Machine-learning estimates, not calculations

Compound	Functional	Remark	Ideal work of separation (W_sep) [J/m2]
Au(001) on Mg-ended MgB2(0001) (aluminium diboride structure)	surrogate r2SCAN+rVV10	this method has passed no lab check, and failed one on pairs that react	3.12